Neural-network predictions

With ML-r²SCAN, we obtain for monoclinic KZr2N3 in C2/m, monoclinic a formation enthalpy of -1.5 eV per atom.